Surrogate-model predictions

{"formula": "Pm-3m CoGa(110) on R-3m Ba2PCl(01-12)", "xc": "ML-predicted r2SCAN+rVV10", "remark": "this method failed a lab check: work of separation", "work of separation [J/m²]": 0.63}
{"formula": "film of cubic NdCd(110) on tetragonal AgInSe2(101)", "xc": "ML-predicted r2SCAN+rVV10", "remark": "this method failed a lab check: work of separation", "work of separation [J/m²]": 1.62}
{"formula": "film of hexagonal TaGe2(10-11) on cubic HoMg(100)", "xc": "ML-predicted r2SCAN+rVV10", "work of separation [J/m²]": 3.04}
{"formula": "V-terminated SrVO3(001) (cubic perovskite type) covered by Nb(110)", "xc": "ML-predicted r2SCAN+rVV10", "remark": "this method has passed no lab check, and failed one on pairs that react", "work of separation [J/m²]": 3.48}
{"formula": "film of cubic Ac(111) on tetragonal Sr4P2O(001)", "xc": "ML-predicted r2SCAN+rVV10", "remark": "this method failed a lab check: work of separation", "work of separation [J/m²]": 0.8}
{"formula": "P6322 Ni3N(0001) on P4/nmm LaCuOS(101)", "xc": "ML-predicted r2SCAN+rVV10", "remark": "this method failed a lab check: work of separation", "work of separation [J/m²]": 2.03}
{"formula": "P4mm BaTiO3(100) on Fm-3m HgF2(110)", "xc": "ML-predicted r2SCAN+rVV10", "work of separation [J/m²]": 1.47}
{"formula": "Fm-3m Rh(111) on Pnma Ca2Ge(001)", "xc": "ML-predicted r2SCAN+rVV10", "remark": "this method failed a lab check: work of separation", "work of separation [J/m²]": 2.68}
{"formula": "film of hexagonal Ti5Si3(0001) on cubic AcH2(111)", "xc": "ML-predicted r2SCAN+rVV10", "work of separation [J/m²]": 2.41}
{"formula": "film of monoclinic Nb2Se3(10-1) on cubic SrHg(100)", "xc": "ML-predicted r2SCAN+rVV10", "work of separation [J/m²]": 1.51}
{"formula": "film of hexagonal TiB2(10-11) on hexagonal Ta4AlC3(0001)", "xc": "ML-predicted r2SCAN+rVV10", "work of separation [J/m²]": 4.63}
{"formula": "film of cubic HoHg(111) on trigonal Tm2O2S(0001)", "xc": "ML-predicted r2SCAN+rVV10", "remark": "this method failed a lab check: work of separation", "work of separation [J/m²]": 1.97}
{"formula": "Y(0001) on NiSi2(110) (fluorite structure)", "xc": "ML-predicted r2SCAN+rVV10", "remark": "this method has passed no lab check, and failed one on pairs that react", "work of separation [J/m²]": 3.23}
{"formula": "P4/nmm ZrS(001) on Fm-3m ScSb(100)", "xc": "ML-predicted r2SCAN+rVV10", "work of separation [J/m²]": 0.67}
{"formula": "film of cubic GaAs(110) on rhombohedral KDyS2(10-14)", "xc": "ML-predicted r2SCAN+rVV10", "work of separation [J/m²]": 0.53}
{"formula": "film of rhombohedral KBiS2(11-20) on rhombohedral RbErO2(0001)", "xc": "ML-predicted r2SCAN+rVV10", "work of separation [J/m²]": 0.26}
{"formula": "film of cubic Fe4N(111) on orthorhombic Si2N2O(110)", "xc": "ML-predicted r2SCAN+rVV10", "remark": "this method failed a lab check: work of separation", "work of separation [J/m²]": 2.61}
{"formula": "film of cubic Ag(110) on cubic LiAlGe(110)", "xc": "ML-predicted r2SCAN+rVV10", "remark": "this method failed a lab check: work of separation", "work of separation [J/m²]": 1.61}
{"formula": "Au(001) on LaGaO3(100) (orthorhombic perovskite structure)", "xc": "ML-predicted r2SCAN+rVV10", "remark": "this method failed a lab check: a work of adhesion's change between two substrates", "work of separation [J/m²]": 0.99}
{"formula": "film of cubic LiZnN(110) on rhombohedral AlF3(10-14)", "xc": "ML-predicted r2SCAN+rVV10", "work of separation [J/m²]": 1.76}
{"formula": "film of hexagonal Ti2GaN(10-11) on cubic Ir(111)", "xc": "ML-predicted r2SCAN+rVV10", "work of separation [J/m²]": 4.35}
{"formula": "Si-terminated Mo5Si3(110) (W5Si3 type) covered by Tl(0001)", "xc": "ML-predicted r2SCAN+rVV10", "remark": "this method has passed no lab check, and failed one on pairs that react", "work of separation [J/m²]": 1.2}
{"formula": "film of cubic GdSb(100) on tetragonal Ba2ZrS4(001)", "xc": "ML-predicted r2SCAN+rVV10", "remark": "this method failed a lab check: work of separation", "work of separation [J/m²]": 0.91}
{"formula": "film of hexagonal NbAu2(10-10) on orthorhombic HfSi2(021)", "xc": "ML-predicted r2SCAN+rVV10", "work of separation [J/m²]": 3.63}